ML estimates for materials that may not exist (not calculations):

ML-HSE06 run on orthorhombic Tl2WBr6 (space group Cmme), (221) facet, from the bulk band edges finished: ionization energy = 6.11 eV
ML-r²SCAN+rVV10 run on Ba3La2Sb4 (space group C2/c), (110) surface, from the bulk band edges finished: ionization energy = 3.29 eV
ML-HSE06 run on tetragonal Ba4P2S (space group I4/mmm), (110) facet, from the bulk band edges finished: ionization energy = 2.59 eV
ML-r2SCAN run on monoclinic Nd4Cu3MoO12 (space group P21/m), (100) facet, from the bulk band edges (remark: 4f levels left out) finished: ionization energy = 5.69 eV